Task: estimate the ML-HSE06 result for the (001) facet of ordered Zn0.125Cd0.875Se0.875S0.125 (space group P-1) (from the bulk band edges).
Answer: ionization potential 6.21 eV